Estimates for ideal, clean interfaces

When cubic NbO(100) on an orthorhombic Pd3S(001) substrate is calculated with ML-r²SCAN+rVV10, the work of separation is 3.23 J/m². We ran ML-r²SCAN+rVV10 on orthorhombic NbB(010) on a tetragonal YSi2(103) substrate and found that its work of separation is 3.86 J/m². We ran ML-r²SCAN+rVV10 on cubic Pt(111) on a cubic TmN(100) substrate (remark: this method failed a lab check: work of separation) and found that its work of separation is 2.75 J/m². When C2/m NbSb2(001) on I4/mmm Ca4Sb2O(001) is calculated with ML-r²SCAN+rVV10 (remark: this method failed a lab check: work of separation), the work of separation is 1.09 J/m². When cubic RbGeI3(110) on an orthorhombic Sr3SiO(100) substrate is calculated with ML-r²SCAN+rVV10, the work of separation is 0.97 J/m². When R-3m Bi(0001) on Pm-3m VIr3(111) is calculated with ML-r²SCAN+rVV10, the work of separation is 1.62 J/m². When P6/mmm YGa2(10-11) on P63/mmc WB2(0001) is calculated with ML-r²SCAN+rVV10, the work of separation is 3.64 J/m². When tetragonal Zr5Te4(100) on a hexagonal Zr5Si3(10-10) substrate is calculated with ML-r²SCAN+rVV10, the work of separation is 1.65 J/m². When tetragonal AgGaS2(101) on a cubic Rb2Te(110) substrate is calculated with ML-r²SCAN+rVV10, the work of separation is 0.58 J/m². When tetragonal Ta2B(001) on a cubic CaS(100) substrate is calculated with ML-r²SCAN+rVV10 (remark: this method failed a lab check: work of separation), the work of separation is 1.17 J/m². When cubic TaC(100) on an orthorhombic Sr2Si(001) substrate is calculated with ML-r²SCAN+rVV10 (remark: this method failed a lab check: work of separation), the work of separation is 1.01 J/m². We ran ML-r²SCAN+rVV10 on P-43m Cu3TaSe4(100) on Pnma CaZrO3(010) and found that its work of separation is 1.01 J/m². We ran ML-r²SCAN+rVV10 on I4/mmm Y2BiO2(001) on I-4 ZnAl2Se4(100) (remark: this method failed a lab check: work of separation) and found that its work of separation is 1.81 J/m². When cubic YH2(110) on an orthorhombic FeAl6(100) substrate is calculated with ML-r²SCAN+rVV10, the work of separation is 1.89 J/m². We ran ML-r²SCAN+rVV10 on Pm-3m Ba3SnO(110) on Fm-3m PrN(100) (remark: this method failed a lab check: work of separation) and found that its work of separation is 0.52 J/m². We ran ML-r²SCAN+rVV10 on cubic LuRh2(110) on a hexagonal Nb3Te4(10-10) substrate and found that its work of separation is 2.42 J/m². We ran ML-r²SCAN+rVV10 on rhombohedral Cs2O(10-14) on a cubic GaAs(100) substrate and found that its work of separation is 1.11 J/m². When P4/mmm FeNi(100) on I4/mmm K2HgO2(110) is calculated with ML-r²SCAN+rVV10 (remark: this method failed a lab check: work of separation), the work of separation is 2.36 J/m². When Im-3m Nb(110) on I4/mmm NbPd3(101) is calculated with ML-r²SCAN+rVV10, the work of separation is 4.17 J/m². When cubic NiMnSb(111) on a hexagonal Y5Si3(0001) substrate is calculated with ML-r²SCAN+rVV10, the work of separation is 2.52 J/m². When Pm-3m MgPd(110) on I4/mcm Zr2Ni(211) is calculated with ML-r²SCAN+rVV10, the work of separation is 2.95 J/m². We ran ML-r²SCAN+rVV10 on Fd-3m LaRh2(111) on Pm-3m LaZn(111) and found that its work of separation is 3.05 J/m². When Fm-3m YSb(100) on I-4 Ni3P(110) is calculated with ML-r²SCAN+rVV10, the work of separation is 1.7 J/m². When Pm-3m LaCd(100) on P-6m2 WN(10-12) is calculated with ML-r²SCAN+rVV10, the work of separation is 3.16 J/m².